Rough figures, taken from calculations and perturbed at random

When Pt_i diffusion in anatase TiO2 (charge state +2) is calculated with approximate r2SCAN meta-GGA, the Em (3D) is 1.96 eV. We ran approximate r2SCAN meta-GGA on Ru_i diffusion in corundum Al2O3 (charge state +1, unpaired electrons: 1) and found that its migration energy barrier Em parallel to the (0 0 1) plane is 2.8 eV.